Q: What does ML-r2SCAN+rVV10 give for NCl4NO3 in P-42_1m?
A: The hole mass is 8 m_e.

Task: estimate the ML-DFT-r2SCAN result for K3Ce2Zn6In5Au2 in R3.
Answer: estimated band gap 0.0 eV

Q: What does ML-r2SCAN+rVV10 give for SrSnTe2 in P4/mmm?
A: The electron effective mass is 0.13 m_e.

Task: estimate the ML model of a learned potential result for amorphous silicon-antimony-sulfur (15 at.% Si, 13 at.% Sb and 72 at.% S).
Answer: density 2.5 g/cm³